Estimated by a model fitted to DFT

diamond, F_i-K_i pair | estimated HSE06 | binding energy (positive if they attract) (F_i(-1) + K_i(+1) → F_i–K_i(0)): 1.59 eV
3C-SiC in F-43m, N-on-C substitution next to interstitial Li | ML-estimated HSE06 | binding energy (Fermi level at the valence band's top): -0.56 eV
monoclinic HfO2, complex of a vacancy on the O site and an extra, interstitial Co atom | ML-HSE06 (remark: shallow levels aren't counted) | transition level above valence band (-1/-2): 5.33 eV
wurtzite GaN in P63mc, nearest-neighbour configuration of substitutional Mg on the Ga site and one Co atom in an interstitial position | estimated HSE06 (remark: shallow levels aren't counted) | ε(+2/+1) − E_V: 0.43 eV
silicon, interstitial Ni atom immediately neighbouring Mn at an interstitial site | ML-predicted HSE06 (remark: shallow levels aren't counted) | E_C − ε(+1/0): 0.2 eV
α-Al2O3 in R-3c, one Mn atom in place of a host Al atom with F on the O sublattice as its nearest neighbour | ML-predicted HSE06 | fixed-charge binding energy for F_O(+1) + Mn_Al(+1) → F_O–Mn_Al(+2): -0.29 eV
zinc-blende GaAs in F-43m, nearest-neighbour pair of the Ga vacancy and Cl at a site normally held by As | ML-estimated HSE06 | charge-neutral pair binding energy: 3.54 eV
CuAu-I ordered InGaAs2, first-neighbour pair formed by the W-on-Ga substitution and Li substituting for In, an ordered alloy | surrogate HSE06 | pair binding energy for a Fermi level at mid-gap: 0.99 eV
zinc-blende InP, nearest-neighbor pair of Cu on the In site and B substituting for In | surrogate HSE06 (remark: shallow levels aren't counted) | thermodynamic charge transition level (0/-1) from the valence band: 0.27 eV
rock-salt TaC, Si_C–V_C complex | ML-estimated r2SCAN | migration barrier: 3.95 eV
Si2N2O in Cmc21, 0 state of Hf on interstitial sites, orthorhombic | surrogate HSE06 | activation energy for migration: 1.14 eV
cubic BN, Fe substituting for B paired with In at a site normally held by B at nearest-neighbour distance | surrogate HSE06 | energy gain upon Fe_B(-1) + In_B(0) → Fe_B–In_B(-1): 0.13 eV
monoclinic ZrO2 in P21/c, Na on Zr's site next to Si on Zr's site | surrogate HSE06 | binding energy (positive if they attract) (between neutral defects): 1.9 eV
bulk 2H-MoS2, magnesium substituting for molybdenum paired with interstitial lithium | estimated HSE06 (remark: shallow levels aren't counted) | position of the -1/-2 level above the VBM: 0.64 eV
YOF, interstitial As atoms [-1], rhombohedral | ML-predicted HSE06 | kinetic barrier to long-range diffusion: 1.14 eV
hexagonal La2O3 in P-3m1, complex of a C_La substitution and Ga substituting for O | surrogate HSE06 (remark: shallow levels aren't counted) | transition level above valence band (+6/+4): 1.79 eV
wurtzite AlN in P63mc, Be on Al's site next to interstitial Cr | ML-predicted HSE06 | fixed-charge binding energy for Be_Al(-1) + Cr_i(+2) → Be_Al–Cr_i(+1): 2.19 eV
CdTe, Sn_Cd-V_Cd pair in the 0 charge state, zinc-blende | ML-HSE06 | hopping barrier for long-range diffusion: 1.5 eV
zinc-blende AlAs, nearest-neighbour configuration of an interstitial H atom and Zr on the Al sublattice | ML-predicted HSE06 | binding energy when E_F lies at the valence band's top: -0.15 eV
crystalline InGaZnO4, with Ga and Zn ordered in rows, Ag replacing a Ga atom next to a Mn_i interstitial | ML-HSE06 | neutral complex dissociation energy: 4.8 eV
anatase TiO2, complex of an arsenic atom occupying an oxygen site and a magnesium atom occupying a titanium site | estimated HSE06 | binding energy when E_F lies at mid-gap: 1.79 eV
CaF2 in Fm-3m, Ge migration by the vacancy mechanism, fluorite-type, on Ca's site, paired with a vacancy of Ca, charge 0 | estimated HSE06 | activation energy for migration: 1.95 eV
periclase (MgO), Ga atom occupying a Mg site paired with P at an O site | ML-estimated HSE06 | binding energy for E_F pinned at the conduction band's bottom: 0.51 eV
TaN in P-6m2, vacancy-mediated Bi_Ta (V_Ta partner), WC-type | ML-predicted r2SCAN | migration barrier: 4.1 eV
Hf0.5Zr0.5O2 in hafnia's polar orthorhombic form, with Hf and Zr in alternate (001) planes, first-neighbour pair formed by one S atom in place of a host O atom and substitutional N on the O site | surrogate HSE06 | binding energy for N_O(-1) + S_O(+2) → N_O–S_O(+1): 1.69 eV
zircon-type HfSiO4, single Re atom replacing Hf with the In-on-Si substitution as its nearest neighbour | surrogate HSE06 | charge-conserving binding energy for In_Si(-1) + Re_Hf(+1) → In_Si–Re_Hf(0): 0.67 eV
bixbyite In2O3 in Ia-3, La_In-Cu_i complex | estimated HSE06 | neutral-state association energy: 0.22 eV
cubic ZnTe, Ga on Zn's site next to interstitial Be | ML-predicted HSE06 (remark: shallow levels aren't counted) | thermodynamic +3/+1 level above the valence band: 0.9 eV
Y3Al5O12 in Ia-3d, W migration by the interstitial mechanism, garnet, charge +6 | surrogate r2SCAN | diffusion barrier: 1.99 eV
rock-salt TiC, F in interstitial configuration | surrogate r2SCAN | activation energy for migration: 2.89 eV
α-quartz SiO2, Cu_int with charge +2 | surrogate r2SCAN | kinetic barrier to long-range diffusion: 0.12 eV
rutile SnO2, Mg_Sn-Si_O pair | ML-HSE06 | binding energy of the +2 complex: 4.66 eV